A fitted model's guesses for materials that may not exist (not calculations):

We ran ML-r2SCAN on cubic LiPd6In2B (space group Fm-3m, cubic) and found that its plasma energy is 4.91 eV.
We ran ML-r2SCAN on cubic AsNbMoCr (space group F-43m, cubic) and found that its plasma energy is 3.74 eV.
When monoclinic Nb6Te5S10 (space group P2_1/m, monoclinic) is calculated with ML-r2SCAN, the plasma energy is 1.54 eV.
When orthorhombic CaSbP (space group Pnma, orthorhombic) is calculated with ML-r2SCAN, the plasma energy is 2.25 eV.
We ran ML-r2SCAN+rVV10 on orthorhombic Sr2Au3As (space group Imm2, orthorhombic) and found that its plasma energy is 3.64 eV.
When Ta7GaB2Mo2 (space group I4mm) is calculated with ML-r2SCAN, the plasma energy is 3.38 eV.
When tetragonal MgC2SnGe (space group P4/nmm, tetragonal) is calculated with ML-r2SCAN, the plasma energy is 4.67 eV.
We ran ML-r2SCAN on hexagonal CaAg2Zn3 (space group P6/mmm, hexagonal) and found that its plasma energy is 6.67 eV.
We ran ML-r2SCAN on monoclinic Sr2ZrFe3 (space group Cm, monoclinic) and found that its plasma energy is 1.90 eV.
We ran ML-r2SCAN on orthorhombic Ba2CdIn3Ag7 (space group Fmm2, orthorhombic) and found that its intraband plasma energy at the r2SCAN level is 3.97 eV.
We ran ML-r2SCAN on tetragonal SrHfGa3Co2Pd2 (space group P4/mmm, tetragonal) and found that its plasma energy is 2.98 eV.
When ScCo2RuB2 (space group Cmmm) is calculated with ML-r2SCAN, the plasma energy is 3.58 eV.
When tetragonal La2CrPd3Si4 (space group P-4m2, tetragonal) is calculated with ML-r2SCAN, the plasma energy is 3.13 eV.
We ran ML-r2SCAN on monoclinic La3Ni2Cu4 (space group C2/m, monoclinic) and found that its plasma energy is 3.66 eV.
We ran ML-r2SCAN on Tc4Os3Al (space group P2/m) and found that its plasma energy is 5.38 eV.
We ran ML-r2SCAN on tetragonal Fe2Ru3RhSn2 (space group P-4m2, tetragonal) and found that its plasma energy is 3.87 eV.
When orthorhombic Sc2PdGa3 (space group Fmmm, orthorhombic) is calculated with ML-r2SCAN, the plasma energy is 4.00 eV.
When hexagonal SrMg3PtB (space group P6/mmm, hexagonal) is calculated with ML-r2SCAN, the plasma energy is 3.89 eV.
We ran ML-r2SCAN on orthorhombic Y2NiSeW4 (space group Amm2, orthorhombic) and found that its plasma energy is 2.85 eV.
When monoclinic Ni3N4 (space group C2/m, monoclinic) is calculated with ML-r2SCAN, the plasma energy is 2.87 eV.
When rhombohedral CaIrIn (space group R3, rhombohedral) is calculated with ML-r2SCAN, the plasma energy is 2.50 eV.
When rhombohedral Ca8MgZn2Sn8Ru (space group R3m, rhombohedral) is calculated with ML-r2SCAN, the plasma energy is 2.13 eV.
We ran ML-r2SCAN+rVV10 on Pt3AlSb2 (space group Immm) and found that its plasma energy is 5.31 eV.
When rhombohedral LaCaRuAg (space group R3m, rhombohedral) is calculated with ML-r2SCAN, the plasma energy is 2.22 eV.
When Sr2La3Sc4CuNi7Sn3 (space group P-6) is calculated with ML-r2SCAN, the plasma energy is 2.19 eV.
When hexagonal Ti13V9Mo2N11 (space group P-6m2, hexagonal) is calculated with ML-r2SCAN, the plasma energy is 2.40 eV.
We ran ML-r2SCAN on Co12Pt4N3 (space group R-3m) and found that its plasma energy is 2.93 eV.
When rhombohedral PuMo6S8 (space group R-3, rhombohedral) is calculated with ML-r2SCAN+rVV10, the plasma energy is 0.98 eV.
When rhombohedral Hg2Nb9N8 (space group R3m, rhombohedral) is calculated with ML-r2SCAN, the plasma energy is 3.20 eV.
We ran ML-r2SCAN on Ca3Zr8Pd4Ru4 (space group P-6m2) and found that its plasma energy is 2.51 eV.
When rhombohedral ZrCo (space group R-3m, rhombohedral) is calculated with ML-r2SCAN+rVV10, the plasma energy is 2.62 eV.
When orthorhombic Y7TlIn5 (space group Cmcm, orthorhombic) is calculated with ML-r2SCAN, the plasma energy is 2.09 eV.